1. Pb3GeS5 (space group P21), S vacancy: ML-DD-RSH-CAM (remark: further charges may be stable) E(+1/0) - E_VBM 1.00 eV
2. zinc silicon diphosphide (ZnSiP2) (space group I-42d), silicon-on-zinc antisite, under the most favorable growth conditions for the defect: ML-r2SCAN with HSE06 band edges (remark: further charges may be stable) defect formation energy at mid-gap 0.80 eV
3. Y2C (space group R-3m): ML-PBEsol + spin-orbit coupling bulk resistivity at room temperature 34.6 μΩ cm
4. a-Ge14Se61Te25: ML-r2SCAN with HSE06's shift (remark: a learned potential made the glass; this method failed a lab check) estimated Tauc gap 1.15 eV